Calculated results with some random noise added

Compound  System  Theory  Remark  Result
monoclinic HfO2  Ba_Hf substitutional defect paired with the Lu-on-Hf substitution at nearest-neighbour distance  approximate HSE06  the host may rearrange around Ba_Hf–Lu_Hf(0); the host may rearrange around Ba_Hf(+1); a lower state of Ba_Hf(+1) may be missing  equilibrium binding energy at the host's own trapped hole's level -0.41 eV
wurtzite GaN  extra F atom between lattice sites adjacent to Mn on the Ga sublattice  approximate HSE06  Mn_Ga–F_i can rearrange into a lower defect; F_i can rearrange into a lower defect  binding energy for Mn_Ga(+1) + F_i(+1) → Mn_Ga–F_i(+2) 1.05 eV
α-Al2O3  complex of Y at a site normally held by Al and the C-on-O substitution at nearest-neighbour separation  approximate HSE06  -  energy released by the reaction C_O(+1) + Y_Al(0) → C_O–Y_Al(+1) 0.36 eV
β-Ga2O3  N in place of one O atom next to Ti replacing a Ga atom  approximate HSE06  -  energy lowering upon pairing, N_O(-1) + Ti_Ga(+1) → N_O–Ti_Ga(0) 0.04 eV